Neither calculated nor measured, every value below is a machine-learned model's estimate of what the named method would find. Some random noise has been added.

Entry for germanium with substitutional Pt sitting right next to substitutional P on the Ge site: surrogate HSE06 binding energy (cost of moving the two defects far apart, all species neutral) = about 1.6 eV.
Surrogate r2SCAN segregation energy (dopant energy at the best interface site minus that inside the semiconductor) for interstitial Hf at the interface of Si(110) with an overlayer of Nb3Ga2 (remark: an idealized interface): -3.4 eV.
For interstitial Au at the interface that Si(001) forms with TaS2 (remark: an idealized interface), the surrogate r2SCAN minimum segregation energy (interface minus semiconductor interior, at the most favourable site) is about -2.4 eV.
For the first-neighbour pair formed by an interstitial Co atom and one Zr atom in place of a host Si atom in HfSiO4 (I41/amd), the association energy (energy released on pairing, with all species neutral) expected from surrogate HSE06 is 1.2 eV.
At the surrogate r2SCAN level, the dopant segregation energy for interstitial vanadium at the SiGe(110) face beneath a layer of SrSi (remark: an idealized interface) is -1.4 eV.
Note on CoAl(110) on Co-ended FeSi-type CoSi(111) with a sheet density of 1.3e15 Cl atoms per cm² between them (remark: not checked against measurements): relaxed separation energy per unit area with surrogate r2SCAN is 0.48 J/m².
Surrogate r2SCAN interfacial work of separation (both surfaces relaxed, impurity retained by the one that binds it more strongly) for W(110) deposited over 0.42 ML of C on B-ended aluminium diboride-type HfB2(0001) (remark: not checked against measurements): about 3.21 J/m².
Question: For the Hf interstitial sitting between the Er (hcp) film and the Si(110) surface (remark: an idealized interface), what is the dopant segregation energy in surrogate r2SCAN? Answer: about -2.36 eV.
What does surrogate r2SCAN+rVV10 give for the work of separation after relaxation of Pd(001) on NbN(001) (rock salt structure) with 2.1 atoms of N per square nanometre where the two meet (remark: this method has passed no lab check, and failed one on pairs that react)? 2.8 J/m2.
The entry for a single S interstitial held at a monovacancy with four Bi substituted in its first shell in Ge (remark: all defects neutral) records the surrogate HSE06 incremental interstitial binding energy as 0.09 eV.
The relaxed work of adhesion obtained with surrogate r2SCAN+rVV10 for the interface between Ta(110) and TiAl-ended antiperovskite-type Ti3AlN(001) containing Cr at 0.56 monolayer coverage (remark: this method has passed no lab check, and failed one on pairs that react) is about 4.22 J/m2.
If you need the bulk-to-interface segregation energy for an interface between Cr (bcc) and Si(001) containing substitutional Te (remark: an idealized interface), surrogate r2SCAN gives -1.3 eV.
The surrogate r2SCAN result for the bulk-to-interface transfer energy (dopant energy at the best interface site minus that in the semiconductor) of Zn occupying one Ge site at the Ge(001) face beneath a layer of Ti5Si3 (Mn5Si3 type) (remark: an idealized interface) is -1.1 eV.
Surrogate r2SCAN | the WSi2/Si(001) heterointerface hosting an extra Al atom between lattice sites (remark: an idealized interface) | best-site segregation energy | -2.3 eV
For the defect-defect binding energy of the O monovacancy paired with Al substituting for Ga at nearest-neighbour distance in InGaZnO4 (remark: all defects neutral), surrogate HSE06 yields about 0.1 eV.
The surrogate HSE06 number for the pairing energy (isolated neutral defects minus neutral pair, positive if bound) of Bi on the O sublattice immediately neighbouring Cl substituting for O in hexagonal La2O3 is 2.28 eV.
